# Learned estimates of DFT results for real and hypothetical materials (not first-principles results)

With ML-r2SCAN, we obtain for Fr2Na4AsPS8 (No. 121) a mean linear thermal expansion at 300 K of 29.3 ppm/K.

With ML-r²SCAN, quasi-harmonic to first order, we obtain for Ac8O (No. 164) a mean linear thermal expansion at 300 K by r2SCAN of 13.4 10⁻⁶/K.

With ML-r²SCAN, quasi-harmonic to first order, we obtain for Sc5SiS5 (No. 44) a mean linear thermal expansion at 300 K by r2SCAN of 10.6 10⁻⁶/K.

Calculations on La2Al2Sn3 (C2/m) with ML-r²SCAN, quasi-harmonic to first order yield a mean linear thermal expansion at 300 K by r2SCAN of 12.6 10⁻⁶/K.

Calculations on La2TlTe (No. 63) with ML-r²SCAN, quasi-harmonic to first order yield a mean linear thermal expansion at 300 K by r2SCAN of 11.9 10⁻⁶/K.

Calculations on Mg3Zn3As2P2 (No. 2) with ML-r²SCAN+rVV10, quasi-harmonic to first order yield a mean linear thermal expansion at 300 K by r2SCAN of 14.0 10⁻⁶/K.

Calculations on NaRh6 (P6/mmm) with ML-r²SCAN+rVV10, quasi-harmonic to first order yield a mean linear thermal expansion at 300 K by r2SCAN of 10.2 10⁻⁶/K.

With ML-r²SCAN, quasi-harmonic to first order, we obtain for Mg4ZnSe5 (No. 36) a mean linear thermal expansion at 300 K by r2SCAN of 6.2 10⁻⁶/K.

Calculations on Gd3CrSi5 (No. 139) with ML-r2SCAN yield a mean linear thermal expansion at 300 K of 11.2 ppm/K.

With ML-r²SCAN, quasi-harmonic to first order, we obtain for BaTi4O8 (No. 166) a mean linear thermal expansion at 300 K by r2SCAN of 8.7 10⁻⁶/K.

Calculations on Hf8SiSn4Ge3 (No. 63) with ML-r²SCAN, quasi-harmonic to first order yield a mean linear thermal expansion at 300 K by r2SCAN of 9.3 10⁻⁶/K.

With ML-r²SCAN, quasi-harmonic to first order, we obtain for Mg4MnNi6Sn3Rh (No. 62) a mean linear thermal expansion at 300 K by r2SCAN of 14.6 10⁻⁶/K.